Output of a DFT surrogate for real and hypothetical materials (not calculations):

Formula	Space group	Case	Functional	Result
tetragonal ordered Cu3Ta0.5Nb0.5S4	P-4m2	-	ML-r²SCAN+rVV10	mean lattice thermal conductivity with one isotope of each element at 300 K by the Boltzmann equation in r2SCAN 4.6 W/(m K)
tetragonal Li4ReO5	I4/m	T/K = 300	ML-DFT-r2SCAN	isotopically pure lattice thermal conductivity 4.5 W/(m K)
Mg2SnGeP4	I-4	at 300 K	ML-DFT-r2SCAN	isotopically pure lattice thermal conductivity 19.8 W/(m K)
tetragonal KNa2PO4	I-42m	T/K = 300	ML-r²SCAN+U	isotopically pure lattice thermal conductivity 2.32 W/(m K)